Provenance: each value below was estimated by a machine-learned model emulating the named method, and none was calculated or measured. Some random noise has been added.

In the case of boron occupying one Si site at an interface site in the Au2Ga/Si (110) stack (remark: an idealized interface), the dopant segregation energy (best interface site relative to the semiconductor interior, negative if the interface is preferred) from estimated r2SCAN meta-GGA is -0.7 eV.
Using estimated HSE06 hybrid DFT, we find that the binding energy of the complex (energy cost of separating the pair) for neutral pair from neutral constituents for a pair made of a substitutional Sr atom and a substitutional Y atom (SrSi–YSi) in diamond cubic silicon is 2.3 eV.
Modelling the Mo2C/SiGe (001) interface with the Au_i defect (remark: an idealized interface) with estimated r2SCAN meta-GGA, one finds that the segregation energy (best interface site versus semiconductor bulk, negative values favour pile-up) is -2.3 eV.
Density functional theory with estimated r2SCAN meta-GGA puts the segregation energy (energy change on moving the dopant from inside the semiconductor to its most stable interface site) for the P_Ge substitutional defect at the interface of Ge (111) with an overlayer of Mo3Ge (remark: an idealized interface) at -2.1 eV.
For a system consisting of the Cr_i-Fe_Ti complex in antiferrodistortive strontium titanium trioxide, the estimated HSE06 hybrid DFT association energy (neutral defects, energy cost of separating the pair) is 4.2 eV.
What does estimated r²SCAN+rVV10 give for the work of separation (relaxed separated slabs minus the joined interface, per unit area, with the impurity on its preferred side) of Nb (110) on CaF2 (111) with nitrogen impurities at 9.4e14 cm⁻² where the two meet (remark: this method failed a lab check: a work of adhesion's change between two substrates)? 0.67 J/m^2.
Turning to the S-Na pair (SN–NaSi) in beta-trisilicon tetranitride, the estimated HSE06 hybrid DFT association energy (energy cost of separating the pair) for neutral pair from neutral constituents amounts to 7.0 eV.
We report the estimated HSE06 hybrid DFT binding energy Eb for neutral pair from neutral constituents (positive means attraction) for the lithium-indium pair (Li_{Ge}–In_{Ge}) in diamond-cubic germanium (Fd-3m, #227) as 1.2 eV.
Estimated HSE06 hybrid DFT binding energy (neutral defects, positive = bound) for Ca on Ge's site next to interstitial Hf in diamond-cubic Ge (Fd-3m): about 2.40 eV.
